# Approximate values from a learned model for known or invented materials (not calculations)

Crystal  Space group  Functional  Predicted bandgap energy [eV]
PtOsAs₈F₂₄  R3m  ML-HSE06+D3  2.5
GdBaMnB6  P2/m  ML-HSE  0.0
KCeCr₂O₈  Cmm2  ML-HSE  1.9
ZrGe₂O₆  P-31m  ML-HSE  5.4
SrMo₃(ThO₃)₄  P1  ML-HSE  2.1
GdCdTiSbO₇  Imma  ML-HSE  4.0
Y₆Zn₂S₃  C2/m  ML-HSE  0.0
CsLiPuBr₆  P312  ML-HSE  2.2
CsLa(CO3)2  C2/c  ML-HSE  6.2
RuBaF6  P1  ML-DD-r²SCANH with spin-orbit coupling  4.5
Sr₂ZnSiS₅  P2₁/c  ML-HSE  3.9
CsCuBeTe₂  Pbcm  ML-HSE  2.3
Cs₅K₂Rb₅Cl₁₂  C2/c  ML-HSE  6.2
Ra2BiAlO6  P63mc  ML-HSE  1.9
K4Ag2Si6O15  C2/c  ML-HSE  4.2
TlPbOF  Pbcm  ML-HSE  2.7
Ba₃GeTe₃S₉  Pmn2₁  ML-HSE  1.7
Si₃Te₄  P2₁2₁2₁  ML-HSE  1.6
Ca₂Mn₈Co₁₃Cu₃AgSb₁₂  P1  ML-HSE  0.0
Ba₇Bi₄Al₄O₇  P-31c  ML-HSE  1.5
CaCd₂Sb₂  P-3m1  ML-HSE  0.8
SrNpO₄  Cmcm  ML-HSE  3.4
Ba₂LaZr₅Sc₄Sn₃Pt₄  I4/mmm  ML-HSE  0.0
CsMg₄Al₃N₆  P-1  ML-HSE  3.5